Machine-learning estimates, not calculations

When Fm-3m ZrB12(100) on Cmcm YGe(001) is calculated with ML-r2SCAN+rVV10, the work of separation is 2.48 J/m². We ran ML-r2SCAN+rVV10 on the R-3m Sb(0001)/I4/mmm In(101) interface and found that its work of separation is 0.52 J/m². We ran ML-r2SCAN+rVV10 on the I4/mmm Ba₂ZnN₂(101)/R-3m CaGa₂As₂(11-20) interface and found that its work of separation is 0.94 J/m². We ran ML-r2SCAN+rVV10 on the Fd-3m Gd₂Sn₂O₇(110)/I4/mcm Ba₃SiO₅(112) interface and found that its work of separation is 0.94 J/m².